TlPTeS2 in Immm; ML-r2SCAN+rVV10; mean electron effective mass 0.43 m_e
tetragonal Ag2CuSbS4 in I-42m, tetragonal; ML-r2SCAN+rVV10; predicted band gap 0.03 eV
monoclinic Lu2IBr5 in C2, monoclinic; ML-HSE06 hybrid DFT; predicted band gap 4.65 eV
CaSn0.5Ti0.5O3/NaTaO3 heterostructure, pseudomorphic on Ba0.5Pb0.5Sn0.5Ti0.5O3(001); an ML model of a dielectric-dependent hybrid+SOC (remark: this method failed a lab check); hole barrier from the first layer into the second -0.27 eV
amorphous Ti0.7Sc0.3O1.13N0.48 on top of GaN; ML-r2SCAN with hybrid band edges (remark: a learned potential made the glass; this method failed a lab check); electron barrier 0.26 eV
hexagonal tungsten triboride in P63/mmc, hexagonal, V_W (q = 0), tungsten chemical potential at its upper limit; ML-r2SCAN meta-GGA; formation energy 4.32 eV
monoclinic LiLu2CuSe4 in P2/m, monoclinic; ML-r2SCAN meta-GGA; electronic permittivity by r2SCAN 7.23
monoclinic Zn2Cd3In10O20 in P2, monoclinic; ML-HSE06 hybrid DFT; predicted band gap 2.16 eV
orthorhombic LuCo3P2 in Pmmn, orthorhombic; ML-r2SCAN+rVV10; predicted band gap 0.00 eV
In0.25Al0.375Ga0.375As/In0.0625Al0.1875Ga0.75Sb heterostructure, pseudomorphic on InP(001); ML-HSE06+SOC (remark: this method failed a lab check); hole barrier from the first layer into the second -0.92 eV
W/AlGaN2(000-1) contact; ML-r2SCAN meta-GGA; interface energy 1.92 J/m²
monoclinic NiZn2O3 in Cc, monoclinic, V_Ni (q = 0), nickel chemical potential at its upper limit; ML-r2SCAN meta-GGA; formation energy 3.69 eV
La2SnSe in Cmcm, neutral Sn vacancy, Sn-rich; ML-r2SCAN+rVV10; formation energy 2.42 eV
monoclinic PaO2Br in P21/m, monoclinic; ML-r2SCAN+rVV10; mean electron effective mass 21.0 m_e
(10-1) triclinic Sr5Cr2N7 surface in P-1, triclinic; ML-r2SCAN meta-GGA; surface energy 0.84 J/m2
orthorhombic Rb2(OH)I in Pnma, orthorhombic; ML-r2SCAN meta-GGA; electronic permittivity 2.59